Machine-learning estimates, not calculations

crystal & symmetry & system & theory & result \\
\hline
c-silicon & - & native silicon interstitial next to a manganese interstitial defect (Si$_{i}$–Mn$_{i}$) & ML-HSE06 & pairing energy (positive means attraction) for n-type limit, E$_{F}$ = E$_{c}$ 2.33 eV \\
diamond-cubic Ge & Fd-3m & Si on Ge's site next to interstitial Na & surrogate HSE06 & pairing energy (positive means attraction) for neutral defects -0.01 eV \\
wurtzite GaN & P63mc & La on Ga's site next to O on N's site & ML-predicted HSE06 & pairing energy (positive means attraction) for n-type limit, E$_{F}$ = E$_{c}$ 0.56 eV \\
anatase (titanium dioxide) & - & substitutional tungsten impurity at the titanium site next to a substitutional nitrogen impurity at the oxygen site (W$_{Ti}$–N$_{O}$) & ML-estimated HSE06 & pairing energy (positive means attraction) for E$_{F}$ = E$_{v}$ + E$_{g}$/2 -0.83 eV \\
wurtzite AlN & P63mc & Sc on Al's site next to interstitial Na & ML-estimated HSE06 & pairing energy (positive means attraction) for (Sc$_{Al}$-Na$_{i}$) (q = -1) formed from Sc$_{Al}$ (q = 0) + Na$_{i}$ (q = -1) 0.84 eV \\
cubic BAs & F-43m & N on As's site next to a vacancy of B & ML-HSE06 & pairing energy (positive means attraction) for p-type limit, E$_{F}$ = E$_{v}$ 0.79 eV \\
monoclinic hafnium oxide & No. 14 & oxygen vacancy next to a substitutional molybdenum impurity at the hafnium site (V$_{O}$–Mo$_{Hf}$) & ML-HSE06 & pairing energy (positive means attraction) for (Mo$_{Hf}$-V$_{O}$) (q = +1) formed from Mo$_{Hf}$ (q = 0) + V$_{O}$ (q = +1) 0.55 eV \\
cuprite cuprous oxide & - & copper vacancy next to a substitutional carbon impurity at the oxygen site (V$_{Cu}$–C$_{O}$) & surrogate HSE06 & pairing energy (positive means attraction) for (C$_{O}$-V$_{Cu}$) (q = -2) formed from C$_{O}$ (q = -1) + V$_{Cu}$ (q = -1) -0.39 eV \\